# Approximate values from a learned model for real and hypothetical materials (not simulated directly)

| compound | symmetry | theory | r2SCAN band gap with spin-orbit coupling [eV] |
|---|---|---|---|
| lead bismuth magnesium oxide (PbBi₂MgO₆) | R3, No. 146 | ML-r2SCAN+SOC | 2.4 |
| ordered Sc₁.₅Al₁.₅Ta₃N₈ | R3m, No. 160 | ML-r2SCAN+SOC | 0.7 |
| C17H18S2O | P21 | ML-r2SCAN+SOC | 3.1 |
| C10H11BrClNO3 | P21 | ML-r2SCAN+SOC | 3.6 |
| zirconium molybdenum nitride (Zr₃MoN₆) | Pnma, No. 62 | ML-r2SCAN+SOC | 1.2 |
| C₈H₁₆Sr₂O₁₄ | P1̄, No. 2 | ML-r2SCAN+SOC | 5.2 |
| Y4Zn3Cd3O12 | Cmc21 | ML-r2SCAN+SOC | 1.9 |
| GaOF | Pnma, No. 62 | ML-r2SCAN+SOC | 3.8 |
| C₁₂H₁₂Br₂N₈ | C2/c, No. 15 | ML-r2SCAN+SOC | 3.5 |
| Co₂GeF₆ | P3̄m1, No. 164 | ML-r2SCAN+SOC | 2.1 |
| ordered Ba₀.₂₅Sr₀.₇₅F₂ | Pm3̄m, No. 221 | ML-r2SCAN+SOC | 7.3 |
| GeS₂ | I4̄2d, No. 122 | ML-r2SCAN+SOC | 2.9 |
| Li2AgCuBr4 | Pmn21 | ML-r2SCAN+SOC | 2.1 |
| Cs3HSe | Pm-3m | ML-r2SCAN+SOC | 2.7 |
| Pb₃GaIn₃CaS₁₀ | P3̄, No. 147 | ML-r2SCAN+SOC | 1.6 |
| tin beryllium oxide (SnBeO₃) | Pnma, No. 62 | ML-r2SCAN+SOC | 3.1 |
| BiMgO2F | P4mm | ML-r2SCAN+SOC | 2.5 |
| calcium tantalum vanadium oxide (Ca₃Ta₂V₄O₁₈) | Imm2, No. 44 | ML-r2SCAN+SOC | 2.7 |
| C₉H₁₁Cl₂NO₅ | P1̄, No. 2 | ML-r2SCAN+SOC | 2.6 |
| Li₂CO₃ | C2/m, No. 12 | ML-r2SCAN+SOC | 5.6 |
| C₃H₃F₃N₄ | P2₁/c, No. 14 | ML-r2SCAN+SOC | 4.5 |
| potassium indium selenide (KInSe₂) | Pbca, No. 61 | ML-r2SCAN+SOC | 2.0 |
| Pb₉P₄S₁₅ | R3m, No. 160 | ML-r2SCAN+SOC | 1.7 |
| ordered RbI₀.₅Cl₀.₅ | R3̄m, No. 166 | ML-r2SCAN+SOC | 4.2 |